Machine-learning estimates, not calculations

Calculations on interstitial Re diffusion in YOF (R-3m) (rhombohedral, charge +1) with ML-HSE06 yield a migration energy of 1.78 eV.

With ML-estimated HSE06, we obtain for a complex of F at a Si site and K replacing a Ge atom in zinc-blende SiGe (F-43m) (an ordered alloy) (remark: shallow levels aren't counted) a location of ε(+1/0) above the valence band edge of 0.18 eV.

Calculations on one H atom in an interstitial position as a nearest neighbour of the Na_i defect in rutile TiO2 (P42/mnm) with surrogate HSE06 (remark: shallow levels aren't counted) yield a ε(+2/+1) above the valence band maximum of 3.22 eV.

With ML-estimated HSE06, we obtain for the C_La-O_i pair in hexagonal La2O3 (P-3m1) a binding energy of the complex formed via C_La(+1) + O_i(-2) → C_La–O_i(-1) of 1.36 eV.

Calculations on a vacancy on the Ga sublattice as a nearest neighbour of an interstitial O atom in β-Ga2O3 with ML-HSE06 (remark: shallow levels aren't counted) yield a -1/-2 charge-state transition energy above the VBM of 2.46 eV.

With ML-HSE06, we obtain for interstitial Li next to interstitial vanadium (V, which isn't a vacancy) in wurtzite GaN (P63mc) a binding energy (positive if they attract) (Li_i(+1) + vanadium_i(+2) → Li_i–vanadium_i(+3)) of -0.66 eV.

With surrogate HSE06, we obtain for Mn on Si's site next to interstitial K in β-Si3N4 a E_B (neutral) of 4.47 eV.

With ML-HSE06, we obtain for lithium substituting for carbon next to an extra, interstitial hydrogen atom in diamond (remark: shallow levels aren't counted) an energy of the -1/-2 transition above the valence band top of 2.96 eV.

Calculations on Se replacing an O atom paired with the O vacancy in monoclinic HfO2 with estimated HSE06 (remark: shallow levels aren't counted) yield a -1/-2 thermodynamic level (from VBM) of 5.4 eV.

With ML-estimated HSE06, we obtain for Mg on In's site next to Nb on In's site in bixbyite In2O3 (remark: shallow levels aren't counted) a depth of the +2/+1 level below the CBM of 2.46 eV.

With ML-HSE06, we obtain for the Cl_O-Fe_i pair in rutile SnO2 a binding energy of the pair in charge state +2 of -0.41 eV.

With estimated HSE06, we obtain for a complex of the C_Sc substitutional defect and Y on the Sc sublattice at nearest-neighbour separation in cubic Sc2O3 a binding energy for C_Sc(-1) + Y_Sc(0) → C_Sc–Y_Sc(-1) of 0.52 eV.

With ML-predicted HSE06, we obtain for a nearest-neighbor pair of an extra, interstitial Be atom and Sc replacing a Hf atom in HfZrO4 (Pc) (an ordered alloy) (remark: shallow levels aren't counted) a transition level above valence band (+1/-1) of 4.64 eV.

Calculations on the P_Si-Sc_Si complex in α-quartz SiO2 (P3221) with ML-predicted HSE06 (remark: shallow levels aren't counted) yield a E(0/-2) − E_VBM of 6.7 eV.

Calculations on a Sb_Zr substitution beside a Be_Zr substitution in m-ZrO2 with ML-predicted HSE06 yield a binding energy (positive if they attract) (Be_Zr(-2) + Sb_Zr(-1) → Be_Zr–Sb_Zr(-3)) of 0.1 eV.

Calculations on Cl replacing a Se atom next to a Be atom at an interstitial site in 2H-WSe2 (P63/mmc) with estimated HSE06 (remark: shallow levels aren't counted) yield a +1/0 level, VBM-referenced of 1.2 eV.